{"compound": "La3Sn7 on top of AlGaN2 (000-1)", "method": "ML-r2SCAN with HSE06 band edges", "remark": "this method failed a lab check", "electron barrier [eV]": 2.4}
{"compound": "Nb3Au2 on top of O-terminated diamond (110)", "method": "ML-r2SCAN with HSE06 band edges", "remark": "this method failed a lab check", "electron barrier [eV]": 3.4}
{"compound": "V on diamond(001)", "method": "ML-r2SCAN with HSE06 band edges", "remark": "this method failed a lab check", "electron barrier [eV]": 3.8}
{"compound": "ZrBi on top of Si (110), with P segregated at the interface", "method": "ML-r2SCAN with HSE06 band edges", "remark": "this method failed a lab check", "electron barrier [eV]": 0.3}
{"compound": "YNi on top of CdS (10-10)", "method": "ML-r2SCAN with HSE06 band edges", "remark": "this method failed a lab check", "electron barrier [eV]": -0.1}
{"compound": "Cr3Ge on top of GaN (0001)", "method": "ML-r2SCAN with HSE06 band edges", "remark": "this method failed a lab check", "electron barrier [eV]": 0.7}
{"compound": "Zr3In on top of Ga2AsP (110)", "method": "ML-r2SCAN with HSE06 band edges", "remark": "this method failed a lab check", "electron barrier [eV]": 0.9}
{"compound": "CuS on top of InAlAs2 (001)", "method": "ML-r2SCAN with HSE06 band edges", "remark": "this method failed a lab check", "electron barrier [eV]": 0.7}
{"compound": "Mo3Si on top of InAlP2 (110)", "method": "ML-r2SCAN with HSE06 band edges", "remark": "this method failed a lab check", "electron barrier [eV]": 1.0}
{"compound": "Y2C on top of BeTe (110)", "method": "ML-r2SCAN with HSE06 band edges", "remark": "this method failed a lab check", "electron barrier [eV]": 1.1}
{"compound": "ZrW2 on top of 3C-SiC (110)", "method": "ML-r2SCAN with HSE06 band edges", "remark": "this method failed a lab check", "electron barrier [eV]": 0.5}
{"compound": "LaZn5 on top of AlP (001)", "method": "ML-r2SCAN with HSE06 band edges", "remark": "this method failed a lab check", "electron barrier [eV]": 0.4}
{"compound": "WGe2 on top of ZnO (10-10)", "method": "ML-r2SCAN with HSE06 band edges", "remark": "this method failed a lab check", "electron barrier [eV]": 0.0}
{"compound": "Ti5Si3 on GaN(0001)", "method": "ML-r2SCAN with HSE06 band edges", "remark": "this method failed a lab check", "electron barrier [eV]": 0.2}
{"compound": "Nb3Ir on top of diamond (001)", "method": "ML-r2SCAN with HSE06 band edges", "remark": "this method failed a lab check", "electron barrier [eV]": 3.9}
{"compound": "Zr3In on top of H-terminated diamond (001)", "method": "ML-r2SCAN with HSE06 band edges", "remark": "this method failed a lab check", "electron barrier [eV]": 4.7}
{"compound": "MoB on top of AlAs (110)", "method": "ML-r2SCAN with HSE06 band edges", "remark": "this method failed a lab check", "electron barrier [eV]": 0.7}
{"compound": "LaPd3 on top of β-Ga2O3 (100)", "method": "ML-r2SCAN with HSE06 band edges", "remark": "this method failed a lab check", "electron barrier [eV]": 0.2}
{"compound": "ScNi5 on top of InGaAs2 (001)", "method": "ML-r2SCAN with HSE06 band edges", "remark": "this method failed a lab check", "electron barrier [eV]": -0.2}
{"compound": "NiGe on top of CdTe (110)", "method": "ML-r2SCAN with HSE06 band edges", "remark": "this method failed a lab check", "electron barrier [eV]": 0.2}
{"compound": "IrTe2 on top of GaN (000-1)", "method": "ML-r2SCAN with HSE06 band edges", "remark": "this method failed a lab check", "electron barrier [eV]": 2.3}
{"compound": "AuIn2 on top of Si (110)", "method": "ML-r2SCAN with HSE06 band edges", "remark": "this method failed a lab check", "electron barrier [eV]": 0.7}
{"compound": "TaNi2 on Ge(110)", "method": "ML-r2SCAN with HSE06 band edges", "remark": "this method failed a lab check", "electron barrier [eV]": 0.5}
{"compound": "V3Sn on GaN(0001)", "method": "ML-r2SCAN with HSE06 band edges", "remark": "this method failed a lab check", "electron barrier [eV]": 0.5}